Predictions of a model fitted to DFT

With ML-DFT-r2SCAN, we obtain for Zn in Pt at 500 K a free energy of segregation to grain boundaries of 0.01 eV.

Calculations on Cd in Al at 550 K with ML-DFT-r2SCAN yield a free energy of segregation to grain boundaries of -0.38 eV.

With ML-DFT-r2SCAN, we obtain for a solid solution of zirconium in titanium at a temperature of 400 K a free energy of segregation to grain boundaries of -0.17 eV.

With ML-DFT-r2SCAN, we obtain for Sr in hcp Co at 750 K a free energy of segregation to grain boundaries of -1.85 eV.